Surrogate-model predictions

When the (Cu_Al–C_Al) defect complex in theta-Al₂O₃ is calculated with estimated DFT-HSE06, the binding energy (positive if they attract) (C_Al(-1) + Cu_Al(-2) → C_Al–Cu_Al(-3)) is 0 eV.

When the (Feᵢ–C_N) defect complex in β-Si₃N₄ is calculated with estimated DFT-HSE06 (remark: shallow levels aren't counted), the transition level above valence band (+1/0) is 2.02 eV.

We ran estimated DFT-HSE06 on the (Liᵢ–F_O) defect complex in alpha-quartz SiO₂ (P3₂21) (remark: shallow levels aren't counted) and found that its transition level above valence band (0/-2) is 7.66 eV.

When the (Pt_Si–Au_Si) defect complex in Si is calculated with estimated DFT-HSE06, the binding energy (positive if they attract) (Au_Si(0) + Pt_Si(0) → Au_Si–Pt_Si(0)) is 1.48 eV.

When the (Re_Ga–Ge_Ga) defect complex in GaN is calculated with ML-estimated DFT-HSE06, the binding energy (positive if they attract) (Ge_Ga(+1) + Re_Ga(+1) → Ge_Ga–Re_Ga(+2)) is -0.4 eV.

When Na on Ca's site next to Sn on Ca's site in CaF2 (Fm-3m) is calculated with ML-estimated DFT-HSE06, the binding energy (positive if they attract) (Na_Ca(0) + Sn_Ca(+2) → Na_Ca–Sn_Ca(+2)) is 0.35 eV.

We ran ML-estimated DFT-r2SCAN on diffusion of carbon-site lutetium via carbon vacancies in diamond-cubic C (net charge 0) and found that its migration barrier is 9.43 eV.

We ran ML-estimated DFT-HSE06 on the (Naᵢ–Cl_N) defect complex in AlN (remark: shallow levels aren't counted) and found that its transition level above valence band (0/-1) is 5.54 eV.

When the (Be_Hf–As_O) defect complex in monoclinic HfO₂ (P2₁/c) is calculated with surrogate DFT-HSE06, the binding energy (positive if they attract) (Fermi level at the conduction band's bottom) is 0.62 eV.

We ran estimated DFT-HSE06 on Be on Si's site next to Li on Si's site in Si2N2O (Cmc21) and found that its binding energy (positive if they attract) (Be_Si(-2) + Li_Si(-3) → Be_Si–Li_Si(-5)) is -2.7 eV.

We ran ML-DFT-HSE06 on the (Feᵢ–As_Te) defect complex in CdTe and found that its binding energy (positive if they attract) (As_Te(-1) + Fe_i(0) → As_Te–Fe_i(-1)) is 0.24 eV.

We ran estimated DFT-HSE06 on the (Oᵢ–Mnᵢ) defect complex in Ge (remark: shallow levels aren't counted) and found that its transition level above valence band (+2/+1) is 0.12 eV.

When Fe on Zr's site next to Ga on Zr's site in monoclinic ZrO2 (P21/c) is calculated with ML-estimated DFT-HSE06, the binding energy (positive if they attract) (between neutral defects) is 0.61 eV.

When Lu on Al's site next to Zr on Al's site in zinc-blende AlAs (F-43m) is calculated with ML-DFT-HSE06 (remark: shallow levels aren't counted), the transition level above valence band (0/-1) is 2.03 eV.

When Mg on B's site next to Zn on B's site in hexagonal BN is calculated with surrogate DFT-HSE06 (remark: shallow levels aren't counted), the transition level above valence band (0/-1) is 2.11 eV.

We ran ML-predicted DFT-HSE06 on the (Gaᵢ–Lu_Ga) defect complex in InGaZnO₄ (P2/m) (long-range-ordered alloy) (remark: shallow levels aren't counted) and found that its transition level below conduction band (+3/+1) is 0.39 eV.

We ran ML-estimated DFT-r2SCAN on diffusion of boron-site hafnium via boron vacancies in zincblende BAs (doubly negative) and found that its migration barrier is 3.7 eV.

We ran estimated DFT-HSE06 on the (Ni_Mg–F_O) defect complex in MgO (remark: shallow levels aren't counted) and found that its transition level above valence band (+2/+1) is 0.74 eV.

We ran estimated DFT-r2SCAN on Au migration by the vacancy mechanism in TiC (Fm-3m) (rock-salt, on C's site, paired with a vacancy of C) and found that its migration barrier is 4.57 eV.

When Al on In's site next to Zr on Ga's site in CuAu-I ordered InGaAs2 (P-4m2) (an ordered alloy) is calculated with estimated DFT-HSE06, the binding energy (positive if they attract) (Fermi level at mid-gap) is -0.01 eV.

We ran ML-predicted DFT-HSE06 on the (Y_Hf–Lu_Hf) defect complex in HfZrO₄ (Pc) (long-range-ordered alloy) and found that its binding energy (positive if they attract) (Lu_Hf(+1) + Y_Hf(+1) → Lu_Hf–Y_Hf(+2)) is 0.74 eV.

We ran ML-DFT-r2SCAN on diffusion of carbon-site oxygen via carbon vacancies in 3C-SiC (net charge 0) and found that its migration barrier is 3.91 eV.

When Ga on O's site next to Te on O's site in bixbyite In2O3 (Ia-3) is calculated with estimated DFT-HSE06, the binding energy (positive if they attract) (between neutral defects) is 1.06 eV.

We ran ML-estimated DFT-HSE06 on the (W_Ga–Be_Ga) defect complex in β-Ga₂O₃ (C2/m) and found that its binding energy (positive if they attract) (between neutral defects) is 2.86 eV.